Estimated by a model fitted to DFT

Crystal; Theory; Remark; Work of separation [J/m²]
film of Ni₃Si(100) on RbO(001); ML-estimated r²SCAN+rVV10; this method failed a lab check: work of separation; 0.55
film of Pt₅Se₄(001) on HfC(100); ML-estimated r²SCAN+rVV10; -; 1.56
film of Tc(10-10) on Ti₂InN(0001); ML-estimated r²SCAN+rVV10; -; 5.21
film of VIr₃(100) on RuSe₂(100); ML-estimated r²SCAN+rVV10; this method failed a lab check: work of separation; 3.15
film of In(101) on LaPt₂(111); ML-estimated r²SCAN+rVV10; -; 2.13
film of YPt₂(111) on Pd(110); ML-estimated r²SCAN+rVV10; -; 4.35
film of Lu(0001) on CuSe₂(001); ML-estimated r²SCAN+rVV10; -; 4.2
Fd-3m NdPt2(100) on Fm-3m Ir(110); ML-estimated r²SCAN+rVV10; -; 4.46
film of rhombohedral LaAlO₃(10-14) on Lu₂WO₆(001); ML-estimated r²SCAN+rVV10; -; 2.5
film of MnGa(001) on W₂C(111); ML-estimated r²SCAN+rVV10; -; 4.29
film of Ir₂Si(001) on HfGe₂(010); ML-estimated r²SCAN+rVV10; -; 3.73
film of PdSb₂(110) on AgAlSe₂(101); ML-estimated r²SCAN+rVV10; this method failed a lab check: work of separation; 0.96
film of Ca₂ZnN₂(001) on PtP₂(100); ML-estimated r²SCAN+rVV10; -; 0.98
Fm-3m TiN(100) on Im-3m Li(111); ML-estimated r²SCAN+rVV10; -; 1.36
Fm-3m HfN(100) on Fm-3m YSe(100); ML-estimated r²SCAN+rVV10; -; 0.92
film of Li(100) on YP(100); ML-estimated r²SCAN+rVV10; -; 0.94